Wherever a method is named below, the value is a machine-learned estimate of what it would give, not a calculation or measurement. Some random noise has been added.

We consider Pt(111) on rutile-type IrO2(110) with an amount of Al equivalent to 0.92 ML where the two meet (remark: not checked against measurements), for which the estimated r2SCAN work of separation (relaxed separated slabs minus the joined interface, per unit area, with the impurity on its preferred side) is about 3.22 J/m².
The interfacial work of separation that estimated r2SCAN+rVV10 assigns to a layer of CoAl(110) on a substrate of B-ended ScB2(0001) (aluminium diboride structure) with 4.7 atoms/nm² of Cl sandwiched between them (remark: this method has passed no lab check, and failed one on pairs that react) is 0.4 J/m².
[estimated r2SCAN+rVV10] The relaxed work of separation (impurity left on the energetically preferred surface) for Zn(0001) deposited over 8.5 Ti atoms per square nanometre on CrB-type NbB(111) (remark: this method has passed no lab check, and failed one on pairs that react) is 3.03 J/m2.
Estimated relaxed separation energy per unit area for the Ag(001)-on-polar orthorhombic hafnia-type HfO2(210) interface carrying 7.9 atoms/nm² of Si (remark: not checked against measurements) (estimated r2SCAN): about 0.67 J/m2.
Result for Ir(111) in contact with Ta2C(0001) (anti-CdI2 structure) across an interface containing B impurities at 1.2e15 cm⁻² (remark: not checked against measurements), estimated r2SCAN level, work of adhesion (energy per area to part the interface into relaxed surfaces, leaving the impurity where the energy is lower): about 4.4 J/m².
In this work, the work of separation (relaxed, with the impurity staying on whichever surface gives the lower energy) for the Cd(0001)-on-Al-ended AlB2(0001) (aluminium diboride structure) interface carrying B at a coverage of 0.43 ML (remark: this method has passed no lab check, and failed one on pairs that react) at the estimated r2SCAN+rVV10 level is 0.51 J/m².
[estimated r2SCAN] The relaxed work of separation (cost per unit area of detaching the film, with the impurity on the more favourable face) for the interface between AgMg(110) and Mg-ended MgB2(0001) (aluminium diboride structure) containing 11.2 H atoms per square nanometre (remark: not checked against measurements) is 0.9 J/m2.
For HfO2(101) (tetragonal zirconia structure) covered first with O at a dose of 4.5e14 cm^-2 and then with CuPd(110) (remark: not checked against measurements), the relaxed work of separation expected from estimated r2SCAN is 0.8 J/m².
Method: estimated r2SCAN; property: separation energy per unit area (after relaxation, impurity kept on the side that minimizes the energy); structure: Au(001) on Si-ended FeSi-type CoSi(111) with 1.1e15 atoms/cm² of Mn where the two meet (remark: not checked against measurements); value: about 2.9 J/m2.
The work of adhesion (energy per area to part the interface into relaxed surfaces, leaving the impurity where the energy is lower) that estimated r2SCAN+rVV10 assigns to the interface between Cu(111) and NiSi(011) (MnP structure) containing 6.0 atoms/nm² of Cl (remark: this method has passed no lab check, and failed one on pairs that react) is 0.39 J/m².
